Throughout this document, values are a machine-learned model's estimates of what the named functional would produce, not calculations or measurements. Some random noise has been added.

When the nearest-neighbour pair of one Hf atom in place of a host Si atom and Sr occupying one Si site in SiGe (F-43m) (remark: all defects neutral) is treated with estimated HSE06, the pair binding energy is about 0.9 eV.
The pair dissociation energy (energy needed to split the neutral pair into isolated neutral defects) obtained with estimated HSE06 for Sb substituting for Si next to an extra Li atom between lattice sites in SiGe (F-43m) is 0.2 eV.
Here the neutral complex binding energy for a defect pair in Si (Fd-3m) with a single Y atom replacing Si next to substitutional Cr is given by estimated HSE06 as 2.44 eV.
Modelling the complex formed when one Ag atom in an interstitial position joins a dopant-vacancy complex of composition Se4V in Si (Fd-3m) with estimated HSE06, one finds that the capture energy (drop in energy on adding one neutral interstitial to the neutral cluster) is 1.7 eV.
Density functional theory with estimated HSE06 puts the neutral-interstitial binding energy for the dopant-decorated vacancy P2V in Ge (Fd-3m) with the Pd interstitial attached at about 3.7 eV.
The entry for the Mo_i defect trapped by a vacancy decorated with two Te on adjacent substitutional sites in Ge records the estimated HSE06 interstitial binding energy (relative to the existing neutral cluster and a distant neutral interstitial, positive if bound) as 1.7 eV.
In the estimated HSE06 description of the Cu interstitial directly beside a single Nb interstitial in Ge (Fd-3m) (remark: all defects neutral), the defect-pair binding energy is 1.0 eV.
For a pair of adjacent defects in SiGe, ordered as zinc blende (the real alloy is random) comprising Co on the Si sublattice and an empty Ge lattice site, the neutral complex binding energy expected from estimated HSE06 is 1.9 eV.
The short answer is that the estimated HSE06 complex binding energy (sum of the two neutral formation energies minus that of the neutral pair) for the nearest-neighbour pair of a single O interstitial and a single Fe interstitial in germanium is 0.6 eV.
The binding energy for a substitutional Li atom paired with As at a site normally held by Ge at nearest-neighbour distance in Ge (remark: all defects neutral), according to estimated HSE06, is 1.80 eV.
For the defect-defect binding energy of Nb substituting for Si and a single Y atom replacing Si in adjacent positions in the silicon lattice (remark: all defects neutral), estimated HSE06 yields 3.8 eV.
For one Cl atom in an interstitial position bound to a cluster of one Zn substituted next to a vacancy in Ge (Fd-3m), the attachment energy (one extra neutral interstitial joining a neutral cluster, positive if bound) at the estimated HSE06 level of theory is 2.80 eV.
This section concerns a monovacancy with two In and one C substituted in its first shell in Ge, whose total association energy (energy released when the vacancy and all dopants come together, all species neutral) in estimated HSE06 is 2.0 eV.
